Machine-learning estimates, not calculations

According to surrogate HSE06, a single La atom replacing Ge directly beside Be substituting for Ge in hexagonal GeO2 (remark: shallow levels aren't counted) has a thermodynamic charge transition level (-2/-3) from the valence band of 4.26 eV.

At the ML-estimated HSE06 level, the As_Ge-Te_Ge pair in diamond-cubic Ge (remark: shallow levels aren't counted) shows a transition level above valence band (+2/+1) of 0.21 eV.

At the ML-predicted HSE06 level, one Cr atom in an interstitial position immediately neighbouring Mg substituting for Hf in monoclinic HfO2 (space group P21/c) (remark: shallow levels aren't counted) shows a transition level above valence band (0/-1) of 3.45 eV.

According to ML-predicted HSE06, the nearest-neighbour configuration of an extra O atom between lattice sites and Nb at a site normally held by B in h-BN (remark: shallow levels aren't counted) has a ε(+2/+1) above the valence band maximum of 0.75 eV.

According to ML-estimated HSE06, a nearest-neighbor pair of indium replacing a tin atom and indium at a tin site in rutile SnO2 (remark: shallow levels aren't counted) has a (-1/-2) level measured from the valence band maximum of 1.26 eV.

At the surrogate HSE06 level, a Re atom occupying a Si site paired with Sc in place of one Si atom in 4H-SiC (remark: shallow levels aren't counted) shows a transition level above valence band (0/-1) of 2.26 eV.

At the ML-estimated HSE06 level, Ga on Zr's site next to W on Zr's site in monoclinic ZrO2 (remark: shallow levels aren't counted) shows a transition level above valence band (-2/-3) of 5.18 eV.

According to surrogate HSE06, P at an O site paired with a Cu atom at an interstitial site in α-Al2O3 (space group R-3c) (remark: shallow levels aren't counted) has a transition level above valence band (+1/0) of 3.58 eV.